# Machine-learning estimates for materials that may not exist

Sr2EuMoO6 [P21/c], neutral O vacancy, O-rich by ML-r²SCAN => E_form 4.83 eV
AlMoO3 [P-31m, No. 162], O vacancy defect by ML-HSE (remark: further charges may be stable) => (0/-1) level relative to the valence band maximum 3.48 eV
Sc6Ag5 [Immm, No. 71] by ML-r²SCAN => plasma frequency ω_p 3.04 eV
Rb2CsLuF6 [I4/m, No. 87] by ML-HSE => estimated energy band gap 7.55 eV
Rb2K3TlI6 [C2/m, No. 12] by ML-r²SCAN+rVV10 => effective mass (holes) 3.8 mₑ
NaPt2In9 [P6/mmm, No. 191] by ML-r²SCAN+rVV10 => bulk modulus K 61 GPa
Gd2AlGaS6 [P21/c], (102) surface by ML-r²SCAN => γ_surf 0.61 J/m²
Al (111) contact to single-layer MoSSe (S side down) by ML-r²SCAN+rVV10 => W_ad (unrelaxed) 0.47 J/m²
amorphous W75Co17Al8 oxynitride with 35% N by ML-r²SCAN (remark: a learned potential made the glass) => ε(0) 14.9
RbYMn10Si3Se18 [C2/m, No. 12], at 300 K by ML-r²SCAN+rVV10 => phonon thermal conductivity of the isotopically pure crystal 0.66 W/(m·K)
glassy 61SnO2–26SiO2–13WO3 (mol%) by ML-r²SCAN+rVV10 (remark: a learned potential made the glass) => Young modulus 86 GPa
Sb3Pb on an Al2O3 substrate by ML-r²SCAN (remark: a learned potential made the glass) => W_sep (unrelaxed) 0.24 J/m²
Cr2Cu [I4/mcm, No. 140] by ML-r²SCAN => enthalpy of formation 0.23 eV atom⁻¹
amorphous Zr50Hf27Ir23 oxide by ML-r²SCAN+rVV10 (remark: a learned potential made the glass) => mass density 7.30 g/cm^3
BaSrCeBiO6 [P-1, No. 2] by ML-r²SCANh => enthalpy of formation -2.67 eV atom⁻¹
rock salt-structured SrO (110) covered by Os (0001) by ML-r²SCAN+rVV10 with HSE06 band edges => electron injection barrier 1.88 eV
SrZrO3/KNbO3 on La0.5Bi0.5Al0.5Sc0.5O3(001) by an ML model of a dielectric-dependent hybrid + spin-orbit coupling (remark: this method failed a lab check) => conduction-band edge of the second layer above that of the first layer -2.58 eV
PbGe(OH)Te2·2H2O [Cm, No. 8] by ML-HSE => estimated energy band gap 1.13 eV
La5ScIn4Se6O8 [P21/c] by ML-r²SCAN+rVV10 => effective mass (holes) 1.90 mₑ
Li3Mg3Te3As4Cl3 [Cc, No. 9] by ML-r²SCAN+rVV10 => enthalpy of formation -1.15 eV atom⁻¹
Ca5Mg2Sn [I4/mcm] by ML-r²SCAN => estimated energy band gap 0.00 eV
orthorhombic Sb2S3 (100) on a monoclinic Zn2V2O7 (110) substrate, coincidence cell 2 by ML-r²SCAN+rVV10 (remark: this method failed a lab check) => work of separation 0.33 J/m²
titanium [P63/mmc, No. 194], isolated Al solute atom by ML-r²SCAN => solution energy referenced to the solute's elemental chemical potential -1.01 eV
crystalline Cr3Al on a ZrO2 substrate by ML-r²SCAN (remark: a learned potential made the glass; this method failed a lab check) => eWF 3.94 eV
NaIn2PSe2 [I-4m2, No. 119], (100) surface plane, from the bulk band edges by ML-r²SCAN+rVV10 => E_vac − E_VBM 5.46 eV
Tl2SeI4 [P4/mmm, No. 123] by ML-HSEsol => high-frequency dielectric constant 5.87
La2AlFeO6 [R-3, No. 148], (10-11) surface plane, from the bulk band edges by ML-HSE => E_vac − E_VBM 6.07 eV
CsCl-type NdHg (100)/rhombohedral KLaO2 (10-14) by ML-r²SCAN+rVV10 with HSE06 band edges (remark: this method failed a lab check; 4f levels left out) => electron injection barrier 0.73 eV
Ti2WB2 [P4/mbm, No. 127], (100) surface plane by ML-r²SCAN => carbon adsorption energy calculated with the r²SCAN functional 0.46 eV
samarium sesquioxide [Pnma, No. 62] by ML-r²SCAN => static ε_r 25.8
interface of AlGaSb (37.5% Al) with In0.8125Ga0.1875As0.5Sb0.5, (001) orientation, at the in-plane lattice constant of In0.1875Al0.8125Sb by ML-HSE06 + spin-orbit coupling (remark: this method failed a lab check) => conduction-band edge of the second layer above that of the first layer -0.85 eV
CaRhGa4 [Pmma, No. 51], (101) surface plane by ML-r²SCAN => work function Φ 3.65 eV